Estimates, from a fitted model

For each compound: ML-estimated Debye characteristic temperature [K]; ML-estimated volume per atom [Å³]; ML-estimated Hill shear modulus [GPa]
Li0.05Fe4Ag0.95Cu3S12 = 325 17.8 29.9
Ho2O7Zr2 = 516 13.1 92
Sn0.1Pb0.8Se0.9O0.2 = 148 27 17.1
LuCr$_{6}$Si$_{6}$ = 616 13.2 117
Re$_{0.58}$Mo$_{0.42}$ = 373 15.1 133
Co$_{0.03}$H$_{1.97}$ = 154 12.0 1.35
Sr$_{0.788}$Pb$_{0.197}$Ba$_{0.007}$VO$_{2.91}$ = 518 11.8 91
KCdBi = 144 35 12.5
Sn$_{1.78}$Ge$_{0.22}$Pd = 203 21 28.8
PdBMo = 437 11.8 109
Cr$_{0.7}$Al$_{0.3}$ = 628 12.7 105
Nb0.97Hf0.03 = 267 18.2 34.7
LuNbZr = 208 23 31.3
SrGeTi3 = 318 21 42.1
K2Bi4O7 (P-1) = 197 18.9 17.5
YPd$_{2}$B$_{2}$Al = 408 13.8 74
OsCoZr = 355 15.2 94
Hf$_{3}$F = 269 18.2 64
CsSi$_{3}$ = 240 29 15.9
CePPd$_{3}$ = 224 17.6 39.8
RbLu(WO4)2 (C2/c) = 291 13.2 38.8
Ba$_{3}$Co$_{2}$O$_{6}$ = 303 15.6 40.9
Eu$_{2}$Al$_{3}$Cd = 260 24 35.5
Ba2Co3P2O2 = 322 17.2 50
Hf$_{4}$Ti$_{2}$O = 250 18.0 66
Ge$_{3}$MnPt = 276 16.5 48.2
La$_{4}$Zr$_{3}$Au$_{10}$ (Cmce) = 171 22 28.1
BaAuAl = 179 27 18.6
Lu$_{6}$Mo$_{6}$C (Fd-3m) = 231 20 46.6
Na2Ti2Cr2O = 337 16.7 33.3
Nb$_{0.66}$Mo$_{0.34}$ (Im-3m) = 334 17.0 60
CeMn6Si4Te15 = 176 28 17.2